# A fitted model's guesses for known or invented materials

Calculations on ordered CaSb0.75As0.25 (Cmmm) with ML-r²SCAN+rVV10 yield an A_U of 0.57.
Calculations on the Ta-Mo-Pt compound Ta6Mo5Pt (Immm) with ML-r2SCAN meta-GGA yield an A_U of 0.186.
With ML-r2SCAN meta-GGA, we obtain for calcium zinc copper germanide (CaZn2CuGe2) (P2_1/c) an A_U of 0.62.
Calculations on the Ce-Zr-Ni-Bi compound Ce2ZrNi2Bi3 (P-62m) with ML-r2SCAN meta-GGA yield an A_U of 0.145.
Calculations on yttrium nickel gold germanide (Y2Ni3AuGe4) (Pm) with ML-r2SCAN meta-GGA yield an A_U of 0.30.
Calculations on Ta7Fe18Cu3SiSn3 (P3m1) with ML-r2SCAN meta-GGA yield an A_U of 0.35.
Calculations on CeTiSbP (P63mc) with ML-r2SCAN meta-GGA yield an A_U of 0.72.
With ML-r²SCAN+rVV10, we obtain for indium aluminum arsenide (In2AlAs3) (I-4m2) an A_U of 0.69.
Calculations on the Sc-Ta-Ru compound Sc3TaRu4 (I4/mmm) with ML-r2SCAN meta-GGA yield an A_U of 0.37.
Calculations on the Ca-Mg-Au-Zn compound CaMgAu4Zn2 (R-3m) with ML-r2SCAN meta-GGA yield an A_U of 2.62.
Calculations on cobalt chromium silicide (Co2Cr3Si) (Fd-3m) with ML-r2SCAN meta-GGA yield an A_U of 0.080.
With ML-r2SCAN meta-GGA, we obtain for the Ba-Co-In compound BaCo2In9 (P6/mmm) an A_U of 0.117.